Estimates for ideal, clean interfaces

With ML-predicted r²SCAN+rVV10, we obtain for a film of cubic TmAu (100) on hexagonal SrPd$_5$ (10-10) an interfacial work of separation of 4.2 J m⁻².
With ML-predicted r²SCAN+rVV10, we obtain for a film of orthorhombic Cr$_3$C$_2$ (100) on hexagonal Mg (0001) an interfacial work of separation of 2.55 J m⁻².
With ML-predicted r²SCAN+rVV10, we obtain for Sn (100) on a PbO (001) substrate (remark: this method failed a lab check: a work of adhesion's change between two substrates) an interfacial work of separation of 0.39 J m⁻².
With ML-predicted r²SCAN+rVV10, we obtain for a film of monoclinic TaAs$_2$ (20-1) on monoclinic Pt$_5$Se$_4$ (001) an interfacial work of separation of 1.35 J m⁻².
Calculations on a film of hexagonal BaAg$_5$ (11-21) on rock-salt LaBi (100) with ML-predicted r²SCAN+rVV10 yield an interfacial work of separation of 1.1 J m⁻².
With ML-predicted r²SCAN+rVV10, we obtain for a film of B2 HoRh (110) on rock-salt KI (110) (remark: this method failed a lab check: work of separation) an interfacial work of separation of 0.71 J m⁻².
With ML-predicted r²SCAN+rVV10, we obtain for a film of MAX-phase Ti$_2$GaN (0001) on D03 LaMg$_3$ (110) an interfacial work of separation of 2.82 J m⁻².
With ML-predicted r²SCAN+rVV10, we obtain for a film of cubic TaIr$_3$ (111) on rhombohedral Bi$_2$Te$_2$Se (0001) (remark: this method failed a lab check: work of separation) an interfacial work of separation of 1.56 J m⁻².
Calculations on a film of hexagonal PdTe (10-10) on tetragonal Cu$_2$CdSiTe$_4$ (001) with ML-predicted r²SCAN+rVV10 (remark: this method failed a lab check: work of separation) yield an interfacial work of separation of 0.55 J m⁻².
With ML-predicted r²SCAN+rVV10, we obtain for a film of wurtz-stannite Cu$_2$HgSiS$_4$ (110) on rhombohedral RbTmS$_2$ (10-11) an interfacial work of separation of 0.48 J m⁻².
Calculations on a film of hexagonal Tm (0001) on tetragonal CuAlS$_2$ (110) with ML-predicted r²SCAN+rVV10 (remark: this method failed a lab check: work of separation) yield an interfacial work of separation of 2.29 J m⁻².
With ML-predicted r²SCAN+rVV10, we obtain for a film of cubic LaSn$_3$ (100) on orthorhombic PdGe (101) an interfacial work of separation of 2.03 J m⁻².
With ML-predicted r²SCAN+rVV10, we obtain for a film of tetragonal BaMoO$_4$ (101) on tetragonal SrO$_2$ (001) an interfacial work of separation of 0.5 J m⁻².
Calculations on a film of tetragonal Zr$_2$Ni (101) on orthorhombic LaAsTe (101) with ML-predicted r²SCAN+rVV10 (remark: this method failed a lab check: work of separation) yield an interfacial work of separation of 1.9 J m⁻².
Calculations on a film of hexagonal Zn (0001) on cubic ScPtSb (110) with ML-predicted r²SCAN+rVV10 (remark: this method failed a lab check: work of separation) yield an interfacial work of separation of 1.54 J m⁻².
Calculations on a film of cubic YH$_2$ (110) on α-CdP$_2$ (100) with ML-predicted r²SCAN+rVV10 (remark: this method failed a lab check: work of separation) yield an interfacial work of separation of 1.39 J m⁻².